{"compound": "P42/n Zr3Ge(110) on Pnma CaTiO3(010), fit 4", "method": "ML-r²SCAN+rVV10", "remark": "this method failed a lab check", "work of separation [J/m²]": 3.0}
{"compound": "Fm-3m GeTe(111) on Pnma Ca2GeO4(100)", "method": "ML-r²SCAN+rVV10", "remark": "this method failed a lab check", "work of separation [J/m²]": 0.8}
{"compound": "Fm-3m BaTe(100)/I4/mcm CuAl2(110) interface", "method": "ML-r²SCAN+rVV10", "remark": "this method failed a lab check", "work of separation [J/m²]": 0.7}
{"compound": "Pnma Sr3SiO(100)/P63/mcm Ta5N6(0001) interface", "method": "ML-r²SCAN+rVV10", "remark": "this method failed a lab check", "work of separation [J/m²]": 2.1}
{"compound": "P42/mnm MoO2(100)/P-3m1 MgCl2(0001) interface", "method": "ML-r²SCAN+rVV10", "remark": "this method failed a lab check", "work of separation [J/m²]": 0.1}
{"compound": "Pmmn Cu3Sn(100) on R-3m Ti5Al2C3(0001)", "method": "ML-r²SCAN+rVV10", "remark": "this method failed a lab check", "work of separation [J/m²]": 3.8}
{"compound": "P3121 Te(10-10) on P-3m1 La2O2S(0001)", "method": "ML-r²SCAN+rVV10", "remark": "this method failed a lab check", "work of separation [J/m²]": 0.3}
{"compound": "I4/mmm TiAl3(001)/P21/m HfS3(001) interface, lattice match 2", "method": "ML-r²SCAN+rVV10", "remark": "this method failed a lab check", "work of separation [J/m²]": 2.1}
{"compound": "I4/mcm CuAl2(101)/Ia-3 Lu2O3(110) interface", "method": "ML-r²SCAN+rVV10", "remark": "this method failed a lab check", "work of separation [J/m²]": 1.5}
{"compound": "P6/mmm YbSi2(11-20)/P63/mmc AuSn(0001) interface, lattice match 2", "method": "ML-r²SCAN+rVV10", "remark": "this method failed a lab check", "work of separation [J/m²]": 1.9}
{"compound": "R-3c Ga2O3(0001) on P63/mmc Dy(0001)", "method": "ML-r²SCAN+rVV10", "remark": "this method failed a lab check", "work of separation [J/m²]": 3.6}
{"compound": "Pmn21 Cu3PSe4(110)/Fm-3m MgO(100) interface", "method": "ML-r²SCAN+rVV10", "remark": "this method failed a lab check", "work of separation [J/m²]": 0.4}